Calculated results with some random noise added

Task: estimate the approximate HSE06 result for C on O's site next to Si on Hf's site in HfO2 (Pca21).
Answer: transition level above valence band (+4/+2) 2.61 eV

Q: What does approximate HSE06 give for the Ca_{La}–F_{O} pair in rhombohedral perovskite LaAlO3?
A: The transition level above valence band (+1/0) is -0.48 eV.

Task: estimate the approximate HSE06 result for the Zr_{Sc}–H_{i} pair in bixbyite Sc2O3.
Answer: transition level above valence band (0/-2) 5.76 eV

Task: estimate the approximate HSE06 result for Fe on Ga's site next to interstitial H in wurtzite GaN (P63mc).
Answer: transition level above valence band (+1/0) 1.33 eV

Task: estimate the approximate HSE06 result for the Ca_{Al}–Sc_{Al} pair in wurtzite AlN.
Answer: transition level above valence band (+1/0) 0.48 eV

Task: estimate the approximate HSE06 result for the Be_{B}–V_{B} pair in c-BN (remark: Be_B–v_B can rearrange into a lower defect).
Answer: transition level above valence band (0/-1) 0.89 eV

Q: What does approximate HSE06 give for C on N's site next to a vacancy of O in Si2N2O (Cmc21) (remark: at or just beyond a band edge in HSE06)?
A: The transition level above valence band (-2/-3) is 6.59 eV.

Q: What does approximate HSE06 give for the N_{Si}–Pt_{Si} pair in diamond cubic Si (Fd-3m) (remark: N_Si–Pt_Si(-1) has rearranged away from the named sites)?
A: The transition level above valence band (+1/-1) is 0.09 eV.